Surrogate-model predictions

formula & case & method & remark & (8+/6+) thermodynamic transition level below the conduction band edge [eV] \\
\hline
rutile TiO2 & carbon–tellurium complex (CO–TeO) & estimated hybrid DFT (HSE06) & shallow levels aren't counted & 2.3 \\